Throughout this document, values are a machine-learned model's estimates of what the named functional would produce, not calculations or measurements. Some random noise has been added.

For a vacancy of Zn next to Hf on Zn's site in wurtzite ZnO (P63mc), the estimated HSE06 pair binding energy for neutral defects (isolated defects minus complex) is 3.5 eV.
Modelling N on C's site next to Ni on C's site in C (Fd-3m) with estimated HSE06, one finds that the binding energy (positive if they attract) (between neutral defects) is 4.7 eV.
The predicted E_bind (> 0 is attractive) for neutral defects for a vacancy–Ta defect pair (V_N–Taᵢ) in wurtzite GaN (#186), using estimated HSE06, is about 3.1 eV.
With estimated HSE06, the binding energy (positive if they attract) (between neutral defects) for interstitial F next to interstitial Zn in zinc-blende GaSb (F-43m) is 0.9 eV.
The pairing energy (> 0 is attractive) for neutral pair from neutral constituents that estimated HSE06 assigns to the Re–Na complex (Re_In–Na_i) in CuAu-I ordered InGaAs2 (P-4m2, ordered alloy) is 0.4 eV.
